Formula; Space group; Case; Method; Remark; Result
In2Se3(10-10) deposited on rhombohedral Al2O3(01-12); -; -; ML-r²SCAN+rVV10 with HSE06 band edges; -; valence band offset (In2Se3 relative to Al2O3) 2.56 eV
YAlN2; P3121; (01-12) surface; ML-r²SCAN+rVV10; -; ionization potential (IP) 4.41 eV
orthorhombic Sr2In2O5; Ima2; (Sr_In + In_Sr) defect complex, charge: 0; ML-DFT (r2SCAN); -; formation energy of a close antisite pair 1.69 eV
triclinic Ba6SnBi2Rh3; P-1; -; ML-DFT (r2SCAN); -; shear modulus μ 12.8 GPa
MnPdBi6; C2/m; -; ML-DFT (r2SCAN); -; shear modulus μ 16.2 GPa
interface of SrTi0.25Hf0.75O3 with Pb0.5Ba0.5SnO3 (substrate: La0.5Bi0.5LuO3(001)); -; -; an ML model of a dielectric-dependent hybrid with spin–orbit coupling; this method failed a lab check; conduction band offset (Ba0.5Pb0.5SnO3 relative to SrHf0.75Ti0.25O3) -1.58 eV
triclinic CsCo3Sb6AuSe13; P-1; -; ML-r²SCAN and r²SCAN+rVV10; -; clamped-ion dielectric permittivity ε(∞) 13.2
Zr4PtAg; I422; (310) surface; ML-DFT (r2SCAN); -; work function φ 3.80 eV
rhombohedral Mg3Ga2O4; R-3m; (01-12) slab; ML-DFT (r2SCAN); -; work function φ 3.37 eV
HfTl on an amorphous ZrO2 substrate; -; -; ML-DFT (r2SCAN); "a learned potential made the glass; this method failed a lab check"; gate electrode EWF 3.71 eV
amorphous Dy0.7Al0.3O0.91N0.39 on GaN; -; -; ML-r²SCAN with hybrid band edges; "a learned potential made the glass; this method failed a lab check; 4f levels left out"; CBO (Dy0.7Al0.3O0.91N0.39 relative to GaN) 1.16 eV
amorphous germanium-phosphorus-tellurium (53 at.% Ge, 29 at.% P and 18 at.% Te); -; -; ML-r²SCAN+rVV10; a learned potential made the glass; density 4.76 g/cc